A cobalt-for-tungsten substitution in Dy3WO9B (space group P6_3) was studied in ML-r2SCAN with HSE06 band edges (remark: further charges may be stable; 4f levels left out), where its transition level above valence band (0/-1) equals 1.24 eV. Within ML-r2SCAN, the Zr2Si/Ga2AsSb(001) metal-semiconductor junction is found to have an interface energy of 0.20 J/m².